crystal	space group	functional	static dielectric constant
CuAl8W7O32	C2	ML-r²SCAN+U, with HSE06's ε∞	22.0
Sr6Y2Fe4O15	P2/c	ML-r²SCAN+U and HSE06	17.5
Mn3In3TiSbO12	P213	ML-r²SCAN+U and HSE06	15.5
Hf3Sn7O20	Cmmm	ML-r²SCAN	13.7
lithium tetrafluoroberyllate	R-3	ML-r²SCAN	4.18
BiZnO3	R3	ML-r²SCAN	29.3
lithium tellurate	P4122	ML-r²SCAN	8.6
In2Cu(SO4)2(TeO3)2	P-1	ML-r²SCAN and HSE06	8.9